Task: estimate the ML-r²SCAN+rVV10 result for NaZrAgCl6 [Amm2].
Answer: CBM effective mass 3.0 mₑ

Task: estimate the ML-r²SCAN+U result for Ti2ZrTeO8 [Cmmm].
Answer: CBM effective mass 1.44 mₑ

Q: What does ML-DFT (r2SCAN) give for Pb2La2O7 [Fd-3m]?
A: The CBM effective mass is 0.38 mₑ.

Task: estimate the ML-DFT (r2SCAN) result for Al2Ga14Ge7O38 [P1].
Answer: CBM effective mass 0.32 mₑ

Q: What does ML-DFT (r2SCAN) give for K3Ga12Co3Sb3Se11 [P-1]?
A: The CBM effective mass is 1.23 mₑ.

Q: What does ML-HSE06 with spin-orbit coupling where it matters, over all directions give for B2O2S [P21]?
A: The CBM effective mass is 1.01 mₑ.

Q: What does ML-DFT (r2SCAN) give for Yb6ZnO7(PO4)2 [C2]?
A: The CBM effective mass is 48 mₑ.

Q: What does ML-DFT (r2SCAN) give for LaMoO4F [P21/c]?
A: The CBM effective mass is 5.1 mₑ.

Task: estimate the ML-r²SCAN+rVV10 result for Si2Se3 [P6122].
Answer: CBM effective mass 0.94 mₑ

Task: estimate the ML-r²SCAN+U result for Na3WCl8 [C2/c].
Answer: CBM effective mass 4.1 mₑ

Q: What does ML-r²SCAN+rVV10 give for C12H12Cu2N2O10 [P21]?
A: The CBM effective mass is 13.3 mₑ.

Task: estimate the ML-DFT (r2SCAN) result for Y2GeS5 [Pnma].
Answer: CBM effective mass 0.65 mₑ

Task: estimate the ML-r²SCAN+U+rVV10 result for Cs3Mn2Br7 [I4/mmm].
Answer: CBM effective mass 0.48 mₑ

Task: estimate the ML-DFT (r2SCAN) result for sodalite-type Ca4Al6O12Te.
Answer: CBM effective mass 0.41 mₑ

Q: What does ML-r²SCAN+rVV10 give for Ba3Te2S [C2/c]?
A: The CBM effective mass is 0.43 mₑ.

Task: estimate the ML-DFT (r2SCAN) result for YP3N6 [Ibam].
Answer: CBM effective mass 0.87 mₑ

Task: estimate the ML-r²SCAN+U result for Na2CuTiO4 [P-3].
Answer: CBM effective mass 7.1 mₑ

Task: estimate the ML-r²SCAN+rVV10 result for ordered RbCd0.5Zn0.5P [P-6m2].
Answer: CBM effective mass 0.120 mₑ

Task: estimate the ML-r²SCAN+rVV10 result for Tl2CaSe2 [R-3m].
Answer: CBM effective mass 0.49 mₑ

Q: What does ML-DFT (r2SCAN) give for Ca2SnLiF8 [P-1]?
A: The CBM effective mass is 2.70 mₑ.

Task: estimate the ML-DFT (r2SCAN) result for Pb5(PO4)3Cl [P63/m].
Answer: CBM effective mass 0.73 mₑ

Task: estimate the ML-r²SCAN+U result for Ra4Ca2Fe5Mo3O19 [P-42m].
Answer: CBM effective mass 1.75 mₑ

Task: estimate the ML-r²SCAN+rVV10 result for Zn3GaS4Cl [Cmc21].
Answer: CBM effective mass 0.274 mₑ

Q: What does ML-r²SCAN+U give for Tl3Mn2VF9 [P-3m1]?
A: The CBM effective mass is 0.48 mₑ.